Estimated by a model fitted to DFT

- Mo(100) deposited on CdAs2O6(10-10): surrogate r2SCAN+rVV10 (remark: this method failed a lab check: work of separation) work of separation W_sep 4.36 J m⁻²
- RuAl(100) deposited on Nb3B2(110): surrogate r2SCAN+rVV10 work of separation W_sep 5.97 J m⁻²
- TiRe(100) deposited on ThNi2(0001): surrogate r2SCAN+rVV10 work of separation W_sep 5.5 J m⁻²
- MnAl(201) deposited on SnO2(110): surrogate r2SCAN+rVV10 (remark: this method failed a lab check: work of separation) work of separation W_sep 2.22 J m⁻²
- Pb(100) deposited on Pd7Se2(001): surrogate r2SCAN+rVV10 work of separation W_sep 1.91 J m⁻²
- SrNb4O6(001) deposited on YCuO2(11-20): surrogate r2SCAN+rVV10 (remark: this method failed a lab check: work of separation) work of separation W_sep 1.64 J m⁻²
- Al(001)/TiB(210) interface: surrogate r2SCAN+rVV10 (remark: this method has passed no lab check, and failed one on pairs that react) work of separation W_sep 3.26 J m⁻²
- TbTe(100) deposited on Lu(10-10): surrogate r2SCAN+rVV10 work of separation W_sep 1.51 J m⁻²